# Neural-network predictions

In0.9375Al0.0625As0.625P0.375/In0.125Al0.875Sb on InAs(110) by ML-HSE06+SOC (remark: this method failed a lab check) -> ΔEc (In0.125Al0.875Sb relative to In0.9375Al0.0625As0.625P0.375) 1.13 eV